Learned estimates of DFT results

Calculations on Pnnm Zr2Se(010) on Pm-3m BaSnO3(100) with ML-r²SCAN+rVV10 with HSE06 band edges (remark: this method failed a lab check) yield a Schottky barrier to the conduction band of -0.79 eV.

With an ML model of the study of a defect (r²SCAN, against HSE06's band edges), we obtain for a H interstitial in trigonal Ca<sub>2</sub>MgO<sub>3</sub> (space group P-3m1) (remark: further charges may be stable) a formation energy of the defect with the Fermi level at mid-gap, under growth conditions that favour it of 1.54 eV.

Calculations on orthorhombic Ag<sub>3</sub>LiNb<sub>12</sub>O<sub>32</sub> (space group P222) with ML-DFT-r2SCAN yield an ε<sub>∞</sub> (r2SCAN) of 5.80.

Calculations on the Pt self-interstitial in hexagonal Tl<sub>2</sub>PtS<sub>2</sub> (space group P6<sub>3</sub>/mcm) (in the growth that favours it most) with ML-r²SCAN+rVV10 with HSE06 band edges (remark: further charges may be stable) yield a midgap formation energy of 1.50 eV.

Calculations on amorphous Ta72Si24Hf4 oxide with ML-r²SCAN+rVV10 (remark: a learned potential made the glass) yield a ρ of 6.29 g/cm3.

With ML-r²SCAN with HSE06 band edges, we obtain for the Nb<sub>3</sub>Ga<sub>2</sub>/3C-SiC (100) interface (remark: this method failed a lab check) a Schottky barrier to the conduction band of 0.50 eV.

With ML-DFT-r2SCAN, we obtain for monoclinic La<sub>3</sub>Be<sub>2</sub>Al<sub>7</sub>In<sub>6</sub>S<sub>26</sub> (space group C2/c) an estimated energy gap of 2.43 eV.

Calculations on a Cu<sub>3</sub>Ga/HfSiO<sub>4</sub> gate stack with ML-DFT-r2SCAN (remark: a learned potential made the glass) yield a rigid work of separation of 0.50 J m-2.